To the reader: each result here is what a machine-learned model estimates the named functional would give, not a calculation or measurement. Some random noise has been added.

The predicted relaxed separation energy per unit area for Mo(110) bonded to LaAlO3(10-10) with an amount of F equivalent to 0.60 ML in between (remark: not checked against measurements), using estimated r2SCAN, is 1.0 J/m2.
For a system consisting of a Re(Hf)-Au(Hf) pair in m-hafnia, the estimated HSE06 complex binding energy (neutral pair from neutral constituents, positive = bound) is 1.6 eV.
Density functional theory with estimated r2SCAN puts the impurity-modified work of separation for PdCoO2(01-12) covered first with a sheet density of 1.2e15 S atoms per cm² and then with Rh(001) (remark: not checked against measurements) at 0.38 J/m2.
Method: estimated HSE06; property: association energy for neutral defects (> 0 is attractive); structure: copper replacing germanium complexed with boron replacing silicon in zinc-blende Si₀.₅Ge₀.₅ (modeled as an ordered alloy); value: about 0.2 eV.
Checked the estimated r²SCAN+rVV10 relaxed work of adhesion for the Pd(111)/baddeleyite-type ZrO2(-111) boundary decorated with a sheet density of 1.1e15 Cl atoms per cm² (remark: this method failed a lab check: a work of adhesion's change between two substrates) and got 0.56 J/m2.
Using estimated HSE06, we find that the binding energy for neutral pair from neutral constituents (> 0 is attractive) for the molybdenum-boron pair (Mo_Si–Bᵢ) in Si (elemental silicon) is about 2.7 eV.
The relaxed adhesion energy (work per area to split the interface, minimized over which surface keeps the impurity) that estimated r2SCAN assigns to the Cr(110)/NaCl(001) interface with Cl at a dose of 1.1e15 cm^-2 (remark: not checked against measurements) is about 0.27 J/m2.
Next is a pair made of a tantalum-on-titanium substitution and a chlorine-on-oxygen substitution in anatase titanium dioxide, where estimated HSE06 puts the binding energy of the complex (positive = bound) for neutral defects at 0.8 eV.
Estimated HSE06 predicts the total binding energy (neutral cluster relative to all its separate neutral parts, positive if bound) for a cluster of three Te and one Be substituted next to a vacancy in diamond cubic Si (Fd-3m) to be 10.45 eV.
For the RuAl(110)/YOF(0001) stack with N impurities at 1.4e15 cm⁻² between the layers (remark: this method failed a lab check: a work of adhesion's change between two substrates), the estimated r²SCAN+rVV10 impurity-modified work of separation is 0.3 J/m2.
In this work, the relaxed interfacial work of separation for the Bi(0001)/Mo2N(100) junction incorporating 1.14 ML of N (remark: not checked against measurements) at the estimated r2SCAN level is 0.3 J/m2.
The work of separation (relaxed, with the impurity staying on whichever surface gives the lower energy) obtained with estimated r²SCAN+rVV10 for the Be(0001)-on-YB2(10-11) interface carrying a sheet density of 2.5e14 N atoms per cm² (remark: this method has passed no lab check, and failed one on pairs that react) is about 2.4 J/m2.
Estimated HSE06 pair stabilization energy (energy saved by combining two neutral defects into a neutral complex) for the Li adatom with a single Li adatom as its nearest neighbour in 1L-WSe2: about 1.3 eV.
In the case of a pair made of Ge-site Ni and Si-site Pd in zinc-blende Si<sub>0.5</sub>Ge<sub>0.5</sub> (F-43m, no. 216, an ordered alloy), the binding energy of the complex (energy cost of separating the pair) for neutral pair from neutral constituents from estimated HSE06 is 0.7 eV.
Next is one Ti atom in an interstitial position bound to a complex of one vacancy and three P on adjoining lattice sites in diamond-cubic Ge (Fd-3m), where estimated HSE06 puts the incremental binding energy (separate cluster and interstitial minus the combined complex, all neutral) at 3.3 eV.
The table lists the estimated HSE06 binding energy for neutral pair from neutral constituents (positive = bound) for a Pt interstitial next to an Al interstitial in cubic zinc monosulfide as 1.8 eV.
The estimated r2SCAN value of the segregation energy per dopant atom for interstitial Cl at the Si(001) face beneath a layer of Li (remark: an idealized interface) is -5.92 eV.
